ML-r2SCAN+rVV10 with HSE06 band edges predicts that Cd on P's site in CdAlPSe in R3m (in the growth that favours it most) (remark: further charges may be stable) has a formation energy with Fermi level in mid gap of 2.58 eV.